* CaO5Sc2Sr (Pnma, No. 62): ML-r2SCAN meta-GGA hole mass (along c) 3 m_e
* CHgSe (Pmn2_1, No. 31): ML-r²SCAN+rVV10 hole mass (along c) 0.4 m_e